Rough figures, taken from calculations and perturbed at random.

This section concerns MoRh3 on 4H-SiC(0001) (remark: this method failed its lab check), whose E_F − E_v at the interface in approximate r2SCAN with HSE06 band edges is about 0.66 eV.
The approximate r2SCAN with HSE06 band edges result for the E_F − E_v at the interface of a NiSi₂/Si (111) stack, with segregated Li (remark: this method failed its lab check) is about 1.8 eV.
The approximate r2SCAN+rVV10 with HSE06 band edges number for the E_F − E_v at the interface of 1L-ZrSe₂/Au (100) (remark: this method failed a lab check: a barrier's change between two contacts, against spectra) is 0.80 eV.
The approximate r2SCAN with HSE06 band edges result for the E_F − E_v at the interface of a LaSe/Ge (001) stack (remark: this method failed its lab check) is about -0.43 eV.
For a Nb/GaP (001) stack (remark: this method failed a lab check: a barrier's change between two contacts on one III–V crystal; this method failed a lab check: a barrier's change between two nitrides or other such compounds on Si or Ge), the E_F − E_v at the interface at the approximate r2SCAN with HSE06 band edges level of theory is about 1.14 eV.
We consider a Cr₃Si/Si (001) stack, with segregated H (remark: this method failed its lab check), for which the approximate r2SCAN with HSE06 band edges E_F − E_v at the interface is 0.91 eV.
This section concerns cubic Sr₃SnO (111) on a rhombohedral YOF (0001) substrate (remark: this method failed a lab check: a barrier's change between two metals on one substrate), whose E_F − E_v at the interface in approximate r2SCAN+rVV10 with HSE06 band edges is about 5.01 eV.
For a RhIn/H-terminated diamond (001) stack (remark: this method failed its lab check), we find the approximate r2SCAN with HSE06 band edges E_F − E_v at the interface to be 0.1 eV.
For TiB2 on 4H-SiC(0001) (remark: this method failed its lab check), we find the approximate r2SCAN with HSE06 band edges E_F − E_v at the interface to be 2.06 eV.
Modelling an amorphous In₀.₆Sc₀.₄O₁.₅ gate dielectric on GaN (remark: a learned potential made the glass) with approximate r2SCAN with hybrid band edges, one finds that the valence-edge offset (barrier for holes) is about 1.40 eV.
The value we adopt for the approximate r2SCAN with HSE06 band edges E_F − E_v at the interface of an Er₃Si₅/Si (111) stack, with segregated Pt (remark: this method failed its lab check; 4f levels left out) is 1.1 eV.
Here the E_F − E_v at the interface for a Mo₂C/AlSb (001) stack (remark: this method failed a lab check: a barrier's change between two contacts on one III–V crystal; this method failed a lab check: a barrier's change between two nitrides or other such compounds on Si or Ge) is given by approximate r2SCAN with HSE06 band edges as about 1.06 eV.
Here the E_F − E_v at the interface for a Gd/SiGe (001) stack (remark: 4f levels left out) is given by approximate r2SCAN with HSE06 band edges as 0.8 eV.
With the approximate r2SCAN with HSE06 band edges functional, the E_F − E_v at the interface for a V/N-terminated diamond (001) stack (remark: this method failed its lab check) works out to about 1.8 eV.
Within the approximate r2SCAN with HSE06 band edges approximation, the E_F − E_v at the interface for an AgZn/3C-SiC (110) stack (remark: this method failed its lab check) takes the value about 1.58 eV.
